amorphous Ge94Ti6 oxide by ML-r²SCAN (remark: a learned potential made the glass) -> E_form -2.15 eV/atom
amorphous 86SiO2·14MgO by ML-r²SCAN (remark: a learned potential made the glass) -> E_form -2.90 eV/atom
a-Si0.8Al0.2O0.99N0.607 by ML-r²SCAN (remark: a learned potential made the glass) -> E_form -2.14 eV/atom
a-Ge10As45Se22S23 by ML-r2SCAN+D3 (remark: a learned potential made the glass) -> E_form -0.05 eV/atom